# ML estimates for real and hypothetical materials (not first-principles results)

When HoO (021) in Pmmn is calculated with ML-r²SCAN, the E_surf is 1.02 J/m².
We ran ML-r2SCAN+rVV10 on amorphous aluminum boron barium oxide (Al0.75B0.16Ba0.09O1.455) (remark: a learned potential made the glass) and found that its energy of formation ΔEf is -3.13 eV atom⁻¹.
We ran ML-r2SCAN+rVV10 on Pm-3n Nb3Sn (111) with an Im-3m Na (110) overlayer (remark: this method failed a lab check) and found that its work of separation is 1.28 J/m².
When Ca5Ge4O13 in Cmc21 is calculated with ML-r²SCAN, the electronic dielectric permittivity εel (r2SCAN meta-GGA) is 3.43.
We ran ML-r²SCAN on amorphous silicon tantalum aluminum oxide (Si0.39Ta0.37Al0.24O2.065) (remark: a learned potential made the glass) and found that its per-atom formation energy is -2.96 eV atom⁻¹.
When Cs2BaSrFeF8 in P21/c is calculated with ML-HSE, the estimated bandgap energy is 3.91 eV.
We ran ML-r2SCAN+rVV10 with HSE06 band edges on Immm LiC(112) on R-3 MgTiO3(0001), fit 2 and found that its valence band offset ΔEv (positive if lower in MgTiO3) is 0.93 eV.
We ran ML-r2SCAN+U on Br6CaCeK in P-31c and found that its hole mass is 41 m₀.
We ran ML-r²SCAN on Sc3Rh3Ga8 in Pmm2 and found that its bulk resistivity at room temperature is 55 micro-ohm cm.
We ran ML-r2SCAN+U on CoIrO6Te in P42nm (remark: without LO-TO splitting) and found that its top zone-centre optical mode is 755 cm-1.
When In0.3125Al0.6875As0.25P0.75/Si0.5Ge0.375Sn0.125 on Al0.8125Ga0.1875As(110) is calculated with ML-HSE06 + SOC (remark: this method failed a lab check), the valence band offset ΔEv (positive if lower in Si0.5Ge0.375Sn0.125) is -1.05 eV.
We ran ML-r2SCAN+rVV10 on ordered Ba2.5Sr1.5Sb3 in P21 and found that its ΔHf is -1.30 eV atom⁻¹.
We ran ML-r2SCAN with HSE06's shift on a-(Si0.54Ti0.36Zr0.1)O2 (remark: a learned potential made the glass; this method failed a lab check) and found that its estimated Tauc gap is 4.60 eV.
We ran ML-r²SCAN on Ga3RuTh in I4mm and found that its bulk resistivity at room temperature is 34.9 micro-ohm cm.
We ran ML-r²SCAN on NbPt12Zn3 in P4/mmm and found that its estimated bandgap energy is 0.00 eV.
We ran ML-HSE on BaCo4MgO8 in P21/m and found that its ΔHf is -1.77 eV atom⁻¹.
We ran ML-r2SCAN+rVV10 on Fm-3m CrN (100) with a P63mc MgTe (11-20) overlayer (remark: this method failed a lab check) and found that its work of separation is 0.68 J/m².
We ran ML-HSE06 on a learned potential's paths on oxygen diffusion via vacancies in Cr4Ho2K2O19Tl2 in C2/m (ion charge: -2, path: the easiest) and found that its E_mig is 0.77 eV.
When Bi6F8O5 in P1 is calculated with ML-HSE, the estimated bandgap energy is 4.69 eV.
We ran ML-r2SCAN with HSE06 band edges on Mn on Cu's site in AgCuGa2O4 in P-6m2 (remark: further charges may be stable) and found that its (0/1+) level relative to the valence band maximum is 1.40 eV.
When the (211) surface of Ta2MoN in Amm2 is calculated with ML-r²SCAN, the E_surf is 2.80 J/m².
We ran ML-r2SCAN+rVV10 on amorphous Si64Bi27B9 oxide (remark: a learned potential made the glass) and found that its density is 4.13 g/cm3.
When tin dissolved at low concentration in Ag in I-43m is calculated with ML-r²SCAN, the solution energy relative to the elemental solute is -0.01 eV.
When amorphous silicon magnesium titanium oxide (Si0.69Mg0.19Ti0.12O1.81) is calculated with ML-r2SCAN+rVV10 (remark: a learned potential made the glass), the density is 2.56 g/cm3.
We ran ML-r2SCAN+U on CoNiO4Pd in Imma (remark: without LO-TO splitting) and found that its top zone-centre optical mode is 619 cm-1.
When TiTe on Ge(111) is calculated with ML-r2SCAN with HSE06 band edges (remark: this method failed a lab check), the Schottky barrier to the conduction band is 0.50 eV.
When the Zr2SiAsSe2 homobilayer is calculated with ML-r2SCAN+rVV10 (remark: this method failed a lab check), the work of separation is 0.417 J/m².
When Mn2Ru4Y3 (01-1) in P-1 is calculated with ML-r²SCAN, the WF is 3.32 eV.
When the (013) surface of Be3N2 in Imma (from the bulk band edges) is calculated with ML-HSE, the ionization potential is 5.31 eV.
When LaO4Pu (11-1) in P21/c is calculated with ML-RPBE, the RPBE adsorption energy of H is -0.76 eV.
When amorphous Ta53Sb47 oxide is calculated with an ML model of a learned potential, the density is 5.54 g/cm3.
We ran ML-r²SCAN on Sn4SbTe2 in R3m and found that its bulk resistivity at room temperature is 78 micro-ohm cm.